| formula | space group | case | theory | remark | result |
|---|---|---|---|---|---|
| YRbS<sub>2</sub> | Pnma, No. 62 | P<sub>S</sub>, in the growth that favours it most | ML-r²SCAN with HSE06 band edges | further charges may be stable | formation energy with Fermi level in mid gap 1.20 eV |
| foordite (SnNb<sub>2</sub>O<sub>6</sub>) | - | F<sub>O</sub>, in the growth that favours it most | ML-r²SCAN with HSE06 band edges | further charges may be stable | formation energy with Fermi level in mid gap 0.06 eV |
| Ag<sub>2</sub>CdSiTe<sub>3</sub>S | Cm, No. 8 | Bi<sub>Te</sub> | an ML model of the study of a defect (r²SCAN+rVV10, against HSE06's band edges) | further charges may be stable | defect's formation energy in mid-gap, under the growth that favours it 1.47 eV |
| LiCu<sub>5</sub>P<sub>2</sub>S<sub>8</sub> | Pm, No. 6 | F<sub>S</sub>, in the growth that favours it most | ML-r²SCAN with HSE06 band edges | further charges may be stable | formation energy with Fermi level in mid gap 1.45 eV |
| WS<sub>2</sub> | R3m, No. 160 | P<sub>S</sub>, in the growth that favours it most | ML-r²SCAN+rVV10 with HSE06 band edges | further charges may be stable | formation energy with Fermi level in mid gap 0.36 eV |
| Sr3Ga2P4 | C2/c | La on Sr's site, in the growth that favours it most | ML-r²SCAN with HSE06 band edges | further charges may be stable | formation energy with Fermi level in mid gap 0.54 eV |
| MgB<sub>7</sub> | Imma, No. 74 | H<sub>i</sub> | an ML model of the study of a defect (r²SCAN, against HSE06's band edges) | further charges may be stable | defect's formation energy in mid-gap, under the growth that favours it 1.02 eV |
| Ba5SrS6 | P31m | Er on Sr's site, in the growth that favours it most | ML-r²SCAN with HSE06 band edges | further charges may be stable | formation energy with Fermi level in mid gap -0.91 eV |
| Sr3(BO3)2 | R-3c | interstitial H | an ML model of the study of a defect (r²SCAN, against HSE06's band edges) | further charges may be stable | defect's formation energy in mid-gap, under the growth that favours it 1.68 eV |
| BiAsO4 | I41/amd | interstitial Bi, in the growth that favours it most | ML-r²SCAN with HSE06 band edges | further charges may be stable | formation energy with Fermi level in mid gap 3.29 eV |
| Ba<sub>2</sub>PbTeO<sub>6</sub> | C2/m, No. 12 | O<sub>i</sub>, in the growth that favours it most | ML-r²SCAN with HSE06 band edges | further charges may be stable | formation energy with Fermi level in mid gap 1.11 eV |
| Mg<sub>2</sub>Si | Fm-3m, No. 225 | N<sub>i</sub> | an ML model of the study of a defect (r²SCAN, against HSE06's band edges) | further charges may be stable | defect's formation energy in mid-gap, under the growth that favours it 2.40 eV |
| MgAl<sub>2</sub>SiN<sub>4</sub> | Pmn2<sub>1</sub>, No. 31 | Sc<sub>Mg</sub> | an ML model of the study of a defect (r²SCAN, against HSE06's band edges) | further charges may be stable | defect's formation energy in mid-gap, under the growth that favours it 0.53 eV |
| Bi<sub>12</sub>GeO<sub>20</sub> | I23, No. 197 | Li<sub>i</sub> | an ML model of the study of a defect (r²SCAN, against HSE06's band edges, with one trapped carrier's self-interaction removed) | further charges may be stable | defect's formation energy in mid-gap, under the growth that favours it 0.55 eV |
| triclinic Sr₂IrNbO₆ | P1 | Li_Sr center | an ML model of the study of a defect (r²SCAN, against HSE06's band edges, with one trapped carrier's self-interaction removed) | further charges may be stable | defect's formation energy in mid-gap, under the growth that favours it 0.10 eV |
| MgSiO<sub>3</sub> | R-3, No. 148 | F<sub>i</sub> | an ML model of the study of a defect (r²SCAN, against HSE06's band edges) | further charges may be stable | defect's formation energy in mid-gap, under the growth that favours it 4.23 eV |
| Hf<sub>3</sub>SnO<sub>8</sub> | P2, No. 3 | Sn<sub>Hf</sub>, in the growth that favours it most | ML-r²SCAN with HSE06 band edges | further charges may be stable | formation energy with Fermi level in mid gap 0.21 eV |
| NiCa<sub>7</sub>O<sub>8</sub> | Cm, No. 8 | F<sub>O</sub>, in the growth that favours it most | ML-r²SCAN with HSE06 band edges | further charges may be stable | formation energy with Fermi level in mid gap 0.37 eV |
| Y2PdZrO6 | C2 | Zr on Pd's site, in the growth that favours it most | ML-r²SCAN with HSE06 band edges | further charges may be stable | formation energy with Fermi level in mid gap 2.18 eV |
| BaSn<sub>3</sub>O<sub>4</sub> | P-62c, No. 190 | Ni<sub>i</sub> | an ML model of the study of a defect (r²SCAN, against HSE06's band edges) | further charges may be stable | defect's formation energy in mid-gap, under the growth that favours it 1.93 eV |
| La<sub>2</sub>SiON<sub>2</sub>Cl<sub>2</sub> | I-4, No. 82 | V<sub>Cl</sub>, in the growth that favours it most | ML-r²SCAN with HSE06 band edges | further charges may be stable | formation energy with Fermi level in mid gap -0.01 eV |
| Cu<sub>2</sub>CdSiSe<sub>4</sub> | I-42m, No. 121 | Pd<sub>i</sub> | an ML model of the study of a defect (r²SCAN, against HSE06's band edges) | further charges may be stable | defect's formation energy in mid-gap, under the growth that favours it 1.74 eV |
| MgSc<sub>2</sub>Se<sub>4</sub> | Fd-3m, No. 227 | Zr<sub>Sc</sub>, in the growth that favours it most | ML-r²SCAN with HSE06 band edges | further charges may be stable | formation energy with Fermi level in mid gap -0.32 eV |
| In<sub>2</sub>AlAs<sub>3</sub> | C222<sub>1</sub>, No. 20 | H<sub>i</sub> | an ML model of the study of a defect (r²SCAN+rVV10, against HSE06's band edges) | further charges may be stable | defect's formation energy in mid-gap, under the growth that favours it 1.80 eV |